ML estimates for materials that may not exist (not first-principles results):

compound & space group & case & method & remark & transition level above valence band (+1/0) [eV] \\
\hline
cubic diamond (C) & - & substitutional boron impurity & ML-DD-RSH-CAM & further charges may be stable & 0.04 \\
O2 Pt1 & Pnnm & chlorine substituting for oxygen & ML-DD-RSH-CAM & further charges may be stable & 1.84 \\
ZnGa2S4 & Imma & Zn on S's site & ML-DFT-HSE06 & further charges may be stable & 1.24 \\
Cu1 O6 Y3 & P-1 & fluorine substituting for oxygen & ML-DFT-HSE06 & further charges may be stable & 0.94 \\
Sn5(PO4)6 & R-3 & P vacancy & ML-r2SCAN with HSE06 band edges & further charges may be stable & 1.70 \\
BaSm2NiO5 & P4/mbm & C on O's site & ML-DD-RSH-CAM & further charges may be stable; 4f levels left out & 2.70 \\
Hf3 O8 Sn1 & P2 & chlorine substituting for oxygen & ML-r2SCAN with HSE06 band edges & further charges may be stable & 4.66 \\
Sr3Al2P4 & C2/c & Se on P's site & ML-DFT-HSE06 & further charges may be stable & 1.96 \\
GaAl3As4 & Pm & Si on Al's site & ML-DD-RSH-CAM & further charges may be stable & 2.12 \\
As1 Ga1 O4 & P3_121 & selenium substituting for arsenic & ML-DFT-HSE06 & further charges may be stable & 4.23 \\
Ge1 In1 Te3 & R-3 & fluorine substituting for tellurium & ML-r2SCAN+rVV10 with HSE06 band edges & further charges may be stable & 0.95 \\
C2 Ca1 O4 & Pmna & hydrogen at an interstitial site & ML-DD-RSH-CAM & further charges may be stable & 5.21 \\
Ag2 Cd1 Si1 Te4 & I-42m & tin substituting for cadmium & ML-r2SCAN+rVV10 with HSE06 band edges & further charges may be stable & 0.35 \\
In3Al2N5 & Pna21 & C on N's site & ML-r2SCAN with HSE06 band edges & further charges may be stable & 0.55 \\
HfS2 & P63/mmc & Co on Hf's site & ML-DFT-HSE06 & further charges may be stable & 0.21 \\
InVO4-III & - & molybdenum substituting for vanadium & ML-DD-RSH-CAM & further charges may be stable & 4.76 \\
MgZrN2 & R-3m & V on Zr's site & ML-r2SCAN with HSE06 band edges & further charges may be stable & 1.16 \\
ZnGaON & Pca21 & interstitial H & ML-r2SCAN with HSE06 band edges & further charges may be stable & 2.68 \\
ordered Ba0.25Sr0.75F2 & Pm-3m & lithium substituting for strontium & ML-r2SCAN with HSE06 band edges & further charges may be stable & 1.10 \\
Cd2 F7 Ga1 & Pnma & gallium self-interstitial & ML-DD-RSH-CAM & further charges may be stable & 8.09 \\
BaSO4 & Pnma & interstitial O & ML-DFT-HSE06 & further charges may be stable & 1.35 \\
Cd1 Mo1 O6 Ra2 & Fm-3m & missing oxygen atom & ML-r2SCAN with HSE06 band edges & further charges may be stable & 3.23 \\
Cu1 Fe1 Mg2 Te4 & I-42m & gallium substituting for magnesium & ML-DD-RSH-CAM & further charges may be stable & 1.64 \\
Lu4 O8 Si1 & Pnma & missing lutetium atom & ML-DFT-HSE06 & further charges may be stable & 0.67 \\
BiCuS2 & Pnma & F on S's site & ML-DFT-HSE06 & further charges may be stable & 1.26 \\
Ca1 O6 V2 & P-31m & oxygen-on-vanadium antisite defect & ML-DFT-HSE06 & further charges may be stable & 1.24 \\
Li1 Nb1 O3 & R3c & platinum substituting for lithium & ML-r2SCAN with HSE06 band edges & further charges may be stable & 3.84 \\
pyrite-type RuTe2 & - & iodine substituting for tellurium & ML-DD-RSH-CAM & further charges may be stable & 0.68 \\
Li4 O5 U1 & I4/m & hydrogen at an interstitial site & ML-DFT-HSE06 & further charges may be stable & 2.52 \\
P2 Zn1 & C2/c & carbon substituting for phosphorus & ML-DFT-HSE06 & further charges may be stable & 0.09 \\
Hg1 In2 O4 & C2/m & missing oxygen atom & ML-DFT-HSE06 & further charges may be stable & 1.97 \\
Cd1 Sb2 Sr2 & Cmc2_1 & lanthanum substituting for strontium & ML-DFT-HSE06 & further charges may be stable & 0.97 \\